Estimates, from a fitted model

The ML-estimated second-order elastic constant C44 of Bi0.7Sb0.3 is 17.5 gigapascals at ambient temperature.